# Surrogate-model predictions (not first-principles results)

crystal  space group  system  theory  remark  result
Mg5Pt6Au  P6/mmm  -  ML-r2SCAN  -  estimated band gap with spin-orbit coupling 0.0 eV
B2SeS2  I4_1md  -  ML-r2SCAN+rVV10 and r2SCAN  -  total infrared intensity 1635 km/mol
La3AlZn8Ni4Au7  Im-3  -  ML-r2SCAN  -  colour CIELAB (L*) 81
Dy3AlCr2C2  Pm-3m  -  ML-r2SCAN  -  interband ε2 (2 eV) 17
Cu2Mg7S8  P-3m1  (0001) surface plane  ML-r2SCAN+rVV10  -  tensile surface stress averaged over directions 0.4 N/m
In6Ni  R-3m  -  ML-r2SCAN  -  lowest plasma frequency 6.6 eV
EuSbV2O8  P-3m1  -  ML-r2SCAN+U shifted to the HSE06 gap  -  birefringence at 589 nm 0.3
AuAl4Te  Imma  -  ML-r2SCAN  -  interband ε2 (0.5 eV) 29
Ca3YPt4  P4/mmm  -  ML-r2SCAN  -  Poisson ratio 0.32
Nb4P3N  C2/m  -  ML-r2SCAN+rVV10  -  formation energy with spin-orbit coupling -1.0 eV/atom
Fm-3m Ca(100) on F-43m AlSb(111)B, fit 2  -  -  ML-r2SCAN+rVV10 with HSE06 band edges  this method failed a lab check  hole barrier 0.9 eV
Mg5Ho8Mn4O21  I4/m  -  ML-r2SCAN  -  mean sound speed 3.5 km/s